Estimated by a model fitted to DFT

| Crystal | Method | Remark | Result |
|---|---|---|---|
| LaZn5(11-21) [P6/mmm] grown on Cu3Sn(001) [Pmmn] | surrogate r2SCAN+rVV10 | - | ideal work of separation (W_sep) 2.04 J/m^2 |
| ZrMo2(110) [Fd-3m] grown on Sb(0001) [R-3m] | surrogate r2SCAN+rVV10 | - | ideal work of separation (W_sep) 2.48 J/m^2 |
| Fm-3m VN(100) on Cmmm Ta5B6(010) | surrogate r2SCAN+rVV10 | - | ideal work of separation (W_sep) 2.49 J/m^2 |
| Zn2SnO4(001) [Imma] [spinel (100)] grown on CuGaO2(01-12) [R-3m] | surrogate r2SCAN+rVV10 | - | ideal work of separation (W_sep) 1.7 J/m^2 |
| MnPt(110) [P4/mmm] grown on CuTe(001) [Pmmn] | surrogate r2SCAN+rVV10 | - | ideal work of separation (W_sep) 1.29 J/m^2 |
| Ti(0001) on LaAlO3(11−20) (rhombohedral perovskite structure) | surrogate r2SCAN+rVV10 | this method failed a lab check: a work of adhesion's change between two substrates | separation work 2.5 J/m^2 |
| Fm-3m Pt(111) on F-43m CdSe(111)A | surrogate r2SCAN+rVV10 | this method failed a lab check: work of separation | ideal work of separation (W_sep) 1.89 J/m^2 |
| LaPt2(110) [Fd-3m] grown on KMgH3(110) [Pm-3m] | surrogate r2SCAN+rVV10 | this method failed a lab check: work of separation | ideal work of separation (W_sep) 1.63 J/m^2 |
| AuSn(10-10) [P6_3/mmc] grown on Bi2TeO6(110) [Cmce] | surrogate r2SCAN+rVV10 | this method failed a lab check: work of separation | ideal work of separation (W_sep) 1.61 J/m^2 |
| Sb(0001) [R-3m] grown on TlSbTe2(0001) [R-3m] | surrogate r2SCAN+rVV10 | this method failed a lab check: work of separation | ideal work of separation (W_sep) 0.38 J/m^2 |
| SrCaSi(001) [Pnma] grown on SrSi6N8(010) [Imm2] | surrogate r2SCAN+rVV10 | - | ideal work of separation (W_sep) 1.77 J/m^2 |
| TaIrTe4(001) [Pmn2_1] grown on LiO(10-10) [P6_3/mmc] | surrogate r2SCAN+rVV10 | this method failed a lab check: work of separation | ideal work of separation (W_sep) 0.25 J/m^2 |